Surrogate-model predictions

Crystal & Theory & Remark & Result \\
\hline
NbGe$_{2}$(0001)/Fe(110) interface & ML-predicted r²SCAN+rVV10 & - & separation work 3.99 J m⁻² \\
P6/mmm HfB2(11-20) on Pnma Sr2Sn(100) & ML-predicted r²SCAN+rVV10 & this method failed a lab check: work of separation & separation work 2.02 J m⁻² \\
Pd(001) on NiSi(111) (MnP structure) & ML-predicted r²SCAN+rVV10 & this method has passed no lab check, and failed one on pairs that react & ideal work of separation (W$_{sep}$) 4.1 J m⁻² \\
SrTiO$_{3}$(100)/SmSF(001) interface & ML-predicted r²SCAN+rVV10 & - & separation work 1.02 J m⁻² \\